Estimates for ideal, clean interfaces

tetragonal TaAs(103) grown on A15 Nb3Te(110); surrogate r2SCAN+rVV10; work of separation 3.54 J/m²
Fm-3m Ir(111) on Pnma Pt2Ge3(100); surrogate r2SCAN+rVV10; work of separation 3.61 J/m²
monoclinic Ir4Si5(001) grown on tetragonal CuBSe2(110); surrogate r2SCAN+rVV10 (remark: this method failed a lab check: work of separation); work of separation 1.21 J/m²
trigonal Ge2As2Te5(0001) grown on B1 LiF(100); surrogate r2SCAN+rVV10; work of separation 0.23 J/m²
cubic TiW(100) [bcc (100)] grown on orthorhombic MoP2(010); surrogate r2SCAN+rVV10; work of separation 4.48 J/m²
tetragonal TiAl(001) grown on trigonal SrZn2P2(0001); surrogate r2SCAN+rVV10 (remark: this method failed a lab check: work of separation); work of separation 2.77 J/m²
orthorhombic HfSi2(010) grown on cubic C(111); surrogate r2SCAN+rVV10 (remark: this method failed a lab check: work of separation); work of separation 5.04 J/m²
Fddd TiGe2(001) on I41md NbAs(001); surrogate r2SCAN+rVV10; work of separation 4.07 J/m²
orthorhombic Si2N2O(110) grown on hexagonal AlN(11-20); surrogate r2SCAN+rVV10; work of separation 3.38 J/m²
face-centered cubic Ac(111) grown on cubic K2PtCl6(111); surrogate r2SCAN+rVV10 (remark: this method failed a lab check: work of separation); work of separation 3.01 J/m²
tetragonal FePt(101) grown on high-temperature hexagonal BaAl2O4(10-10); surrogate r2SCAN+rVV10 (remark: this method failed a lab check: work of separation); work of separation 1.33 J/m²
body-centered cubic Mo(110) grown on orthorhombic Sr2Ta2O7(010); surrogate r2SCAN+rVV10 (remark: this method failed a lab check: work of separation); work of separation 1.14 J/m²
cubic BaTe(100) grown on trigonal MgI2(0001); surrogate r2SCAN+rVV10; work of separation 0.21 J/m²
NiAs-type RhTe(10-10) grown on hexagonal CaIn2P2(10-10); surrogate r2SCAN+rVV10 (remark: this method failed a lab check: work of separation); work of separation 0.97 J/m²
cubic NiMnSb(100) grown on hexagonal InN(10-10); surrogate r2SCAN+rVV10 (remark: this method failed a lab check: work of separation); work of separation 2.18 J/m²
orthorhombic NiSi(001) grown on wolframite-type ZnWO4(010); surrogate r2SCAN+rVV10 (remark: this method failed a lab check: work of separation); work of separation 1.19 J/m²
MoN(0001)–Pb(001) interface; surrogate r2SCAN+rVV10 (remark: this method has passed no lab check, and failed one on pairs that react); work of separation 1.4 J/m²
body-centered cubic V(110) grown on body-centered cubic Li(100); surrogate r2SCAN+rVV10; work of separation 2 J/m²
RuB2(210)–CuZn(110) interface; surrogate r2SCAN+rVV10 (remark: this method has passed no lab check, and failed one on pairs that react); work of separation 2.94 J/m²
TiAl(101) on Ti-ended TiB2(0001) (aluminium diboride structure); surrogate r2SCAN+rVV10 (remark: this method has passed no lab check, and failed one on pairs that react); work of separation 4.25 J/m²
CaCu5-type YCo5(10-10) grown on cubic LiCl(100); surrogate r2SCAN+rVV10 (remark: this method failed a lab check: work of separation); work of separation 0.55 J/m²
Pnma Ni2Si(100) on C2/c GdNbO4(010); surrogate r2SCAN+rVV10 (remark: this method failed a lab check: work of separation); work of separation 1.32 J/m²
cubic NdB6(111) grown on cubic V3Sn(100); surrogate r2SCAN+rVV10; work of separation 2.82 J/m²
hexagonal Hf(10-11) grown on hexagonal TaS2(0001); surrogate r2SCAN+rVV10; work of separation 3.8 J/m²